## ordered Ba$_{1.5}$Ca$_{0.5}$Si (Ibam)
ML-r²SCAN+rVV10 results
formation enthalpy: -0.5 eV per atom

## Mn2ReC3 (R32)
ML-r²SCAN results
formation enthalpy: 0.1 eV per atom

## Co$_{5}$Ge$_{4}$Nb (P4/mmm)
ML-r²SCAN results
formation enthalpy: 0.0 eV per atom

## As$_{3}$Cu$_{4}$La (P4/mmm)
ML-r²SCAN results
formation enthalpy: -0.5 eV per atom